Surrogate-model predictions

* P63mc CdS(10-10) on R-3m RbSmO2(10-14): ML-predicted r2SCAN+rVV10 work of interfacial separation 0.64 J m⁻²